Machine-learning estimates, not calculations

When Sn migration by the vacancy mechanism in Ge (Fd-3m) (diamond-cubic, on Ge's site, paired with a vacancy of Ge, charge +1) is calculated with ML-estimated r2SCAN, the migration barrier is 1.19 eV.
We ran surrogate r2SCAN on P_i diffusion in zinc telluride (singly negative) and found that its migration barrier is 0.67 eV.
When Nb migration by the vacancy mechanism in BAs (F-43m) (zinc-blende, on B's site, paired with a vacancy of B, charge -2) is calculated with ML-r2SCAN, the migration barrier is 3.54 eV.
We ran ML-r2SCAN on Ge_i diffusion in cadmium telluride (net charge +4) and found that its migration barrier is 1.24 eV.
When the Ni–vacancy pair moving on the Ga sublattice in gallium nitride (doubly negative) is calculated with ML-HSE06, the migration barrier is 2.34 eV.
When C_i diffusion in rutile tin dioxide (P4_2/mnm) (net charge 0) is calculated with estimated r2SCAN, the migration barrier is 1.58 eV.
We ran estimated r2SCAN on Mo_i diffusion in θ-aluminum oxide (C2/m) (triply positive) and found that its migration barrier is 1.63 eV.
We ran ML-estimated r2SCAN on the In–vacancy pair moving on the Ta sublattice in rock salt tantalum carbide (Fm-3m) and found that its migration barrier is 5 eV.
We ran ML-HSE06 on Zr_i diffusion in bixbyite scandia (Ia-3) (net charge 0) and found that its migration barrier is 1.9 eV.
We ran ML-predicted r2SCAN on Co migration by the interstitial mechanism in In2O3 (Ia-3) (bixbyite, charge +1) and found that its migration barrier is 0.85 eV.
When Ru_i diffusion in rhombohedral lithium tantalate (R3c) (triply positive) is calculated with ML-estimated r2SCAN, the migration barrier is 2.77 eV.
When the Ca–vacancy pair moving on the Ti sublattice in anatase titanium dioxide (I4_1/amd) (net charge -6) is calculated with surrogate HSE06, the migration barrier is 2.17 eV.
When the Br–vacancy pair moving on the N sublattice in aluminum nitride (triply positive) is calculated with estimated HSE06, the migration barrier is 4.56 eV.
When the Sn–vacancy pair moving on the N sublattice in WC-type tantalum nitride (P-6m2) is calculated with ML-predicted r2SCAN, the migration barrier is 5.62 eV.
When Cr_i diffusion in cuprite copper(I) oxide (Pn-3m) (singly positive) is calculated with surrogate r2SCAN, the migration barrier is 0.34 eV.
We ran estimated r2SCAN on the C–vacancy pair moving on the O sublattice in zircon-type ZrSiO4 (I4_1/amd) (net charge 0) and found that its migration barrier is 2.25 eV.
When N migration by the vacancy mechanism in HfO2 (P21/c) (monoclinic, on O's site, paired with a vacancy of O, charge +1) is calculated with estimated r2SCAN, the migration barrier is 2.26 eV.
We ran ML-estimated r2SCAN on the In–vacancy pair moving on the C sublattice in 3C-silicon carbide (F-43m) (doubly negative) and found that its migration barrier is 5.4 eV.
We ran ML-r2SCAN on Mn migration by the interstitial mechanism in GeO2 (P3121) (α-quartz, charge +4) and found that its migration barrier is 0.87 eV.
We ran ML-r2SCAN on Ta_i diffusion in gallium arsenide (doubly positive) and found that its migration barrier is 1.92 eV.
When Au migration by the interstitial mechanism in InGaAs2 (P-4m2) (ordered zinc-blende, charge -1) is calculated with ML-r2SCAN, the migration barrier is 0.62 eV.
When Sb_i diffusion in aluminum arsenide (singly negative) is calculated with ML-estimated r2SCAN, the migration barrier is 1.07 eV.
We ran estimated r2SCAN on Zn_i diffusion in diamond-cubic carbon (Fd-3m) (doubly positive) and found that its migration barrier is 1.51 eV.
We ran surrogate r2SCAN on the I–vacancy pair moving on the O sublattice in magnesium oxide (triply positive) and found that its migration barrier is 2.91 eV.